compound & space group & system & functional & remark & midgap formation energy [eV] \\
\hline
ClNbO8Pb2Se2 & P2_1 & Br_Cl, in the growth that favours it most & ML-r2SCAN with HSE06 band edges & further charges may be stable & 0.14 \\
BaMoO3(SeO3) & P21/c & K on Ba's site, in the growth that favours it most & ML-r2SCAN with HSE06 band edges & further charges may be stable & 0.47 \\